Properties predicted by machine learning for real and hypothetical materials (not simulated directly).

| Crystal | Space group | System | Theory | Result |
|---|---|---|---|---|
| AgCd$_{2}$BTe$_{4}$ | No. 121 | - | ML-r²SCAN+rVV10 | directionally averaged lattice thermal conductivity κ$_{l}$ at 300 K for a monoisotopic composition (Peierls–Boltzmann equation, r2SCAN) 1.69 W m-1 K-1 |
| Al$_{31}$NbO$_{48}$ | No. 146 | at 300 K | ML-DFT (r2SCAN) | monoisotopic lattice thermal conductivity 15.1 W m-1 K-1 |